Machine-learning estimates, not calculations

We ran surrogate r2SCAN+rVV10 on R-3m NaInS2(10-14) on Fm-3m PbSe(100) and found that its work of interfacial separation is 0.4 J/m².
We ran surrogate r2SCAN+rVV10 on YCuO2(11-22) covered by Ag(110) (remark: this method failed a lab check: work of separation) and found that its work of interfacial separation is 1 J/m².
We ran surrogate r2SCAN+rVV10 on Na3AgO2(001) covered by CaTiO3(010) and found that its work of interfacial separation is 1.6 J/m².
We ran surrogate r2SCAN+rVV10 on NbIr3(100) covered by SrSn(010) and found that its work of interfacial separation is 2.7 J/m².